Surrogate-model predictions

Formula, System, Functional, Remark, Result
4H-SiC, Zn-B pair (Zn_C–B_C), ML-hybrid DFT (HSE06), shallow levels aren't counted, transition level above valence band (-2/-3) 2.59 eV
m-HfO2, vanadium in an interstitial position complexed with F on the O site, ML-estimated hybrid DFT (HSE06), shallow levels aren't counted, transition level above valence band (+3/+2) 3.01 eV